Estimates from a network trained on simulations for real and hypothetical materials (not calculations)

At the ML-r2SCAN meta-GGA level, a stack with a mixed oxide of barium (50%) and thallium (50%) between amorphous SiO$_{2}$ and amorphous HfO$_{2}$ (remark: a learned potential made the glass; this method failed a lab check; the HfO2 is largely crystalline) shows a threshold shift of -1.284 V.

At the ML-r2SCAN meta-GGA level, a stack with a mixed oxide of germanium (75%) and tin (25%) between amorphous SiO$_{2}$ and amorphous HfO$_{2}$ (remark: a learned potential made the glass; this method failed a lab check; the HfO2 is largely crystalline) shows a threshold shift of -0.081 V.

At the ML-r2SCAN meta-GGA level, amorphous SiO2/HfO2 with an oxide layer of Ti, at 10.9×10¹⁴ cations/cm² (remark: a learned potential made the glass; this method failed a lab check; the HfO2 is largely crystalline) shows a threshold shift of -0.090 V.

At the ML-r2SCAN meta-GGA level, a stack with a mixed oxide of molybdenum (50%) and scandium (50%) between amorphous SiO$_{2}$ and amorphous HfO$_{2}$ (remark: a learned potential made the glass; this method failed a lab check; the HfO2 is largely crystalline) shows a threshold shift of -0.162 V.

At the ML-r2SCAN meta-GGA level, a stack with a mixed oxide of cerium (50%) and europium (50%) between amorphous SiO$_{2}$ and amorphous HfO$_{2}$ (remark: a learned potential made the glass; this method failed a lab check; the HfO2 is largely crystalline) shows a threshold shift of -0.452 V.

According to ML-r2SCAN meta-GGA, a stack with a mixed oxide of scandium (50%) and titanium (50%) between amorphous SiO$_{2}$ and amorphous HfO$_{2}$ (remark: a learned potential made the glass; this method failed a lab check; the HfO2 is largely crystalline) has a threshold shift of -0.070 V.

At the ML-r2SCAN meta-GGA level, a stack with a mixed oxide of boron (75%) and calcium (25%) between amorphous SiO$_{2}$ and amorphous HfO$_{2}$ (remark: a learned potential made the glass; this method failed a lab check; the HfO2 is largely crystalline) shows a threshold shift of -0.463 V.

At the ML-r2SCAN meta-GGA level, an amorphous SiO$_{2}$–HfO$_{2}$ dielectric stack whose thallium oxide interlayer contains 10.9×10¹⁴ cations per square centimetre (remark: a learned potential made the glass; this method failed a lab check; the HfO2 is largely crystalline) shows a threshold shift of -1.157 V.

At the ML-r2SCAN meta-GGA level, amorphous SiO2/HfO2 with an oxide layer of 75% Be and 25% La (remark: a learned potential made the glass; this method failed a lab check; the HfO2 is largely crystalline) shows a threshold shift of -0.168 V.

At the ML-r2SCAN meta-GGA level, a stack with a mixed oxide of sodium (50%) and tungsten (50%) between amorphous SiO$_{2}$ and amorphous HfO$_{2}$ (remark: a learned potential made the glass; this method failed a lab check; the HfO2 is largely crystalline) shows a threshold shift of -1.008 V.

At the ML-r2SCAN meta-GGA level, a stack with a mixed oxide of actinium (50%) and yttrium (50%) between amorphous SiO$_{2}$ and amorphous HfO$_{2}$ (remark: a learned potential made the glass; this method failed a lab check; the HfO2 is largely crystalline) shows a threshold shift of -0.519 V.

At the ML-r2SCAN meta-GGA level, a stack with a mixed oxide of actinium (75%) and titanium (25%) between amorphous SiO$_{2}$ and amorphous HfO$_{2}$ (remark: a learned potential made the glass; this method failed a lab check; the HfO2 is largely crystalline) shows a threshold shift of -0.493 V.

According to ML-r2SCAN meta-GGA, amorphous SiO2/HfO2 with an oxide layer of 50% In and 50% Mo (remark: a learned potential made the glass; this method failed a lab check; the HfO2 is largely crystalline) has a threshold shift of -0.205 V.

According to ML-r2SCAN meta-GGA, the a-SiO$_{2}$/a-HfO$_{2}$ interface with Ce–Sm oxide interlayer (cation ratio 50:50, total cation dose 10.9×10¹⁴ cm⁻²) (remark: a learned potential made the glass; this method failed a lab check; the HfO2 is largely crystalline) has a threshold shift of -0.480 V.

According to ML-r2SCAN meta-GGA, a stack with a mixed oxide of actinium (75%) and dysprosium (25%) between amorphous SiO$_{2}$ and amorphous HfO$_{2}$ (remark: a learned potential made the glass; this method failed a lab check; the HfO2 is largely crystalline) has a threshold shift of -0.549 V.

According to ML-r2SCAN meta-GGA, amorphous SiO2/HfO2 with an oxide layer of 50% Lu and 50% Sr (remark: a learned potential made the glass; this method failed a lab check; the HfO2 is largely crystalline) has a threshold shift of -0.751 V.